formula  symmetry  system  theory  remark  result
ordered CdTe0.75S0.25  Pmm2  niobium substitutional on cadmium, growth conditions giving the lowest defect formation energy  ML-r2SCAN+rVV10 with HSE06 band edges  further charges may be stable  defect formation energy E^f for a mid-gap Fermi level 2.28 eV
S in Ni at 400 K  -  -  ML-r2SCAN meta-GGA  -  free energy change per solute atom on segregation from the bulk to grain boundaries -1.29 eV
a-HfAlYOx (Hf:Al:Y = 45:39:16)  -  -  ML-r2SCAN with HSE06's shift  a learned potential made the glass; this method failed a lab check  predicted Tauc bandgap Eg 5.71 eV
β-Al1.5In0.5O3/β-Al1.25Ga0.75O3 heterojunction, strained to β-Al0.25Ga1.75O3 (010)  -  -  an ML model of a dielectric-dependent hybrid + spin-orbit coupling  this method failed a lab check  valence band offset (β-Al1.5In0.5O3 relative to β-Al1.25Ga0.75O3) -0.18 eV
KTaWO6  Imma  -  ML-r2SCAN meta-GGA  -  incompressibility 139 GPa
NiSi2/6H-SiC(0001) contact  -  -  ML-r2SCAN with HSE06 band edges  this method failed a lab check  n-type Schottky barrier height 0.82 eV
GdAl3O6  P4/nmm  -  ML-r2SCAN meta-GGA  -  predicted VBM–CBM gap 4.25 eV
Ga4BiSe3  P63mc  -  ML-r2SCAN+rVV10  -  shear modulus 16.9 GPa
amorphous SiO2/HfO2 interface modified by an oxide layer of 75 at.% Sc and 25 at.% B on a cation basis  -  -  ML-r2SCAN meta-GGA  a learned potential made the glass; this method failed a lab check; the HfO2 is largely crystalline  threshold-voltage change (ΔVTH) -0.127 V
Ba2Pd4GeSb3  P-4m2  -  ML-r2SCAN meta-GGA  -  plasma frequency 4.14 eV
WSeS  P-6m2  W vacancy, in the growth that favours it most  ML-r2SCAN+rVV10 with HSE06 band edges  further charges may be stable  defect formation energy E^f for a mid-gap Fermi level 3.54 eV
Co(0001)–C-terminated tungsten carbide-structured MoC(0001) interface  -  -  ML-r2SCAN+rVV10  this method failed a lab check  work of separation 5.95 J/m2
LuNbO4  I41/a  -  ML-HSE06 hybrid DFT  -  electronic contribution to the dielectric constant 4.31
(110) Na3AsSe4 surface  I-43m  -  ML-r2SCAN+rVV10  -  ionisation energy 4.47 eV
Sr6AsP2  P-62m  -  ML-r2SCAN+rVV10  -  plasma frequency 1.05 eV
(121) K2HgS4 surface  Pnma  from the bulk band edges  ML-HSE06 hybrid DFT  -  ionisation energy 5.21 eV